Ir$_{3}$CoGe$_{6}$ [P3m1, #156] by ML-r2SCAN -> modulus of elasticity 126 GPa
CrGaBa$_{2}$Te$_{5}$ [Cmc2$_{1}$, #36] by ML-r2SCAN+rVV10 shifted to the HSE06 gap -> long-wavelength Δn 0.246
Al$_{10}$Mg$_{3}$La$_{5}$Te$_{2}$ [P$\bar{6}$2m, #189] by ML-r2SCAN -> second-order elastic constant C$_{33}$ 117 GPa
BaSeO$_{3}$ [P2$_{1}$/c, #14] by ML-r2SCAN -> second-order elastic constant C$_{33}$ 82 GPa